Estimates, from a fitted model

Reminder to self: ML-estimated formation enthalpy of SiN = -1.21 eV/at..
Reminder to self: ML-estimated formation enthalpy of Ag<sub>16</sub>Ge<sub>2</sub>PdS<sub>13</sub> = -0.15 eV/at..
Reminder to self: ML-estimated formation enthalpy of Sr<sub>2</sub>Zn<sub>17</sub> = -0.13 eV/at..
Reminder to self: ML-estimated formation enthalpy of Te<sub>2</sub>SiH<sub>4</sub>O<sub>10</sub> = -1.54 eV/at..
Reminder to self: ML-estimated formation enthalpy of Li<sub>3</sub>AlIn<sub>3</sub>As<sub>5</sub> = -0.48 eV/at..
Reminder to self: ML-estimated formation enthalpy of Ba<sub>3</sub>As<sub>4</sub>S<sub>13</sub> = -0.87 eV/at..
Reminder to self: ML-estimated formation enthalpy of Zn<sub>0.52</sub>Ni<sub>0.48</sub>O = -1.55 eV/at..
Reminder to self: ML-estimated formation enthalpy of BiCl<sub>4</sub> (I4<sub>1</sub>/amd, no. 141) = -0.71 eV/at..